## cubic BeS (100) contacted by cubic Al (111)
ML-r2SCAN+rVV10 with HSE06 band edges results
remark: this method failed a lab check
Schottky barrier Φ$_{n}$: 1.77 eV

## cubic SrO (100) contacted by orthorhombic Ti$_{3}$B$_{4}$ (001)
ML-r2SCAN+rVV10 with HSE06 band edges results
remark: this method failed a lab check
Schottky barrier Φ$_{n}$: 0.26 eV